Rough figures, taken from calculations and perturbed at random

Calculations on a lutetium–lithium defect pair (Lu_Hf–Liᵢ) in monoclinic hafnium(IV) oxide (space group P2₁/c) with approximate DFT-HSE06 yield a binding energy of the complex (EF at midgap, energy released on pairing) of 0.12 eV.